Within ML-r2SCAN meta-GGA, Cu/Si site exchange in ScCu₂Si₂ (space group I4/mmm) (charge: 0) is found to have a swap energy ΔE_swap for two nearby atoms of 1.47 eV.
Within ML-r2SCAN meta-GGA, Ta/Ca site exchange in Ta₂Ca₄S₉ (space group P-3c1) (charge: 0) is found to have a swap energy ΔE_swap for two nearby atoms of 2.10 eV.
Y and S on each other's sites in Y2S3 (space group Pnma) (charge: 0) was studied in ML-r2SCAN+rVV10, where its swap energy ΔE_swap for two nearby atoms equals 7.66 eV.
Within ML-r2SCAN meta-GGA, B/Pt site exchange in YPtB₄ (space group Pbam) (charge: 0) is found to have a swap energy ΔE_swap for two nearby atoms of 2.34 eV.
Within ML-r2SCAN meta-GGA, In/Te site exchange in In₆TeO₁₂ (space group R-3) (charge: 0) is found to have a swap energy ΔE_swap for two nearby atoms of 3.07 eV.
Ga/Se site exchange in Ti₃SeGa₃ (space group I4₁32) (charge: 0) was studied in ML-r2SCAN meta-GGA, where its swap energy ΔE_swap for two nearby atoms equals 1.19 eV.
Within ML-r2SCAN meta-GGA, C/Re site exchange in WReC (space group P6₃mc) (charge: 0) is found to have a swap energy ΔE_swap for two nearby atoms of 8.35 eV.
Al/Ni site exchange in SrAl₂V₂Fe₈Ni₃₁ (space group Cmcm) (charge: 0) was studied in ML-r2SCAN meta-GGA, where its swap energy ΔE_swap for two nearby atoms equals 0.14 eV.
S/Zr site exchange in zirconium monosulfide (space group Fm-3m) (charge: 0) was studied in ML-r2SCAN meta-GGA, where its swap energy ΔE_swap for two nearby atoms equals 5.73 eV.
Li/Co site exchange in Li₈Co₃ (space group R-3m) (charge: 0) was studied in ML-r2SCAN meta-GGA, where its swap energy ΔE_swap for two nearby atoms equals 0.37 eV.
S/Se site exchange in ordered ZnSe₀.₅S₀.₅ (space group I-42d) (charge: 0) was studied in ML-r2SCAN+rVV10, where its swap energy ΔE_swap for two nearby atoms equals 0.04 eV.
In/Te site exchange in ordered In₀.₇₅Ga₀.₂₅Te (space group P31m) (charge: 0) was studied in ML-r2SCAN+rVV10, where its swap energy ΔE_swap for two nearby atoms equals 2.26 eV.